Machine-learning estimates

With ML-r2SCAN+rVV10, we obtain for R3m Sb2TeSe2(0001) on C2/c BiVO4(010) (remark: this method failed a lab check) a work of separation of 0.31 J/m2.